Q: What does ML-r²SCAN give for Ca3Ag2B4IrO15 (Cm)?
A: The ω$_{p}$ is 0.5 eV.

Q: What does ML-r2SCAN with HSE06's shift give for amorphous Nb/Bi-doped K$_{2}$O (14 cation % Nb and 5 cation % Bi) (remark: a learned potential made the glass; this method failed a lab check)?
A: The predicted E$_{g}$ (Tauc) is 3.5 eV.